# Machine-learning estimates for known or invented materials

Compound	Space group	Case	Method	Remark	Result
tetragonal Ag2MgSe4Ti	I-4, no. 82	-	ML-r2SCAN+rVV10	-	static dielectric constant 10.1
hexagonal Mo6Yb	P63/mmc, no. 194	-	ML-r²SCAN	-	shear modulus 68 GPa
La8GeC3Se4	P63/mmc	(20-21) surface	ML-r2SCAN+rVV10	-	surface energy γ 0.96 J/m^2
Cd2Si3O8	C2/m	-	ML-r²SCAN	-	κL (avg., isotopically pure, 300 K, r2SCAN-BTE) 7.7 W/(m K)
LaGaO3/Ca0.5Pb0.5Zr0.5Sn0.5O3 on SrTiO3(001)	-	-	an ML model of a dielectric-dependent hybrid + SOC	this method failed a lab check	valence band offset of LaGaO3 with respect to Ca0.5Pb0.5Zr0.5Sn0.5O3 -1.06 eV
trigonal Bi2InSTe2	P-3m1, no. 164	neutral v_In defect, In-rich	ML-r2SCAN+rVV10	-	formation enthalpy 0.22 eV
Li9H16P2O3	P-1	-	ML-r2SCAN+rVV10	-	effective mass of electrons 1.31 mₑ
tetragonal Ba2Cl3Cu3F10Sc	P4mm, no. 99	-	ML-r²SCAN	-	shear modulus 25.4 GPa
ZrSe2(0001) on top of MnTiO3(10-14)	-	-	ML-r2SCAN+rVV10 with HSE06 band edges	-	valence band offset of ZrSe2 with respect to MnTiO3 0.73 eV
InPS4	Ibca	Se on S's site, in the growth that favours it most	ML-r2SCAN+rVV10 with HSE06 band edges	further charges may be stable	ΔHf (EF = E_VBM + Eg/2) 0.12 eV
triclinic Br2HgO6	P-1, no. 2	-	ML-r2SCAN+rVV10	without LO-TO splitting	top zone-centre optical mode 879 cm⁻¹
tetragonal Ge2Mn2U	I4/mmm, no. 139	-	ML-r²SCAN	-	estimated energy band gap 0.00 eV
3C-SiC(110) with a Ti2N overlayer	-	-	ML-r²SCAN	-	areal energy density of the interface 1.97 J/m^2
P63/mmc Mo2GaC(0001) on P63/m LaBr3(10-10)	-	-	ML-r2SCAN+rVV10 with HSE06 band edges	this method failed a lab check	Schottky barrier to the conduction band 1.27 eV
cubic MgS20Ta10Th2	Fm-3m, no. 225	-	ML-HSE	-	estimated energy band gap 0.56 eV
Mn3PAs	P3m1	(01-12) surface	ML-r2SCAN+rVV10	-	surface energy γ 1.04 J/m^2